# Estimates from a network trained on simulations (not simulated directly)

With ML-DFT (r2SCAN), we obtain for hexagonal TiMoGaC (P-6m2) a predicted band gap of 0.00 eV.
Calculations on the interface between Mn3Ni and a-ZrO2, interfacial oxygen 4.5 nm⁻² with ML-DFT (r2SCAN) (remark: a learned potential made the glass; this method failed a lab check) yield an effective work function of 4.56 eV.
Calculations on hexagonal Th3Fe14Be (P-62m) with ML-DFT (r2SCAN) yield a shear modulus of 53 GPa.
Calculations on monoclinic TiTeF8 (P21/c) with ML-r2SCAN+rVV10 yield a predicted band gap of 4.37 eV.
Calculations on the a-BO1.09N0.27/ML WSe2 heterojunction with ML-r2SCAN with hybrid band edges (remark: a learned potential made the glass; this method failed a lab check) yield an electron barrier of 2.58 eV.
Calculations on tetragonal ScZn4Cu2Pt18 (P42/mnm) with ML-DFT (r2SCAN) yield a predicted band gap of 0.00 eV.
With ML-DFT (r2SCAN), we obtain for tetragonal YNiRhO2C (I-4m2) a shear modulus of 63 GPa.
Calculations on amorphous Ca–C–H (32 at.% Ca, 63 at.% C and 5 at.% H, mass density 2.014 g cm⁻³) with ML-r2SCAN+rVV10 (remark: a learned potential made the glass) yield a formation energy of -0.09 eV/atom.
With ML-r2SCAN+rVV10 with HSE06 band edges, we obtain for P_S in orthorhombic Cd4SeS3 (Pmn21) (remark: further charges may be stable) a transition level above valence band (0/-1) of 0.79 eV.
With ML-HSE06 on a learned potential's paths, we obtain for V_O migration in tetragonal Cu3Be2O5 (P-4m2) (ion charge: -2, path: the easiest) a migration barrier of 1.11 eV.
Calculations on Mg2AlO2(BO3) (Pbam) with ML-r2SCAN+U yield an electron effective mass of 0.45 m_e.
With ML-DFT (r2SCAN), we obtain for a (101)-oriented surface of orthorhombic La2GeAs (Cmcm) a work function of 3.06 eV.